## film of crystalline Hf₃ScC₄ on a-Al₂O₃
ML-r2SCAN results
remark: a learned potential made the glass
unrelaxed interfacial separation energy per unit area: 3.64 J m⁻²

## Sr₇Ta₄MoPb₂N₁₁ in P6₃, hexagonal
ML-r2SCAN results
formation enthalpy: -1.15 eV atom⁻¹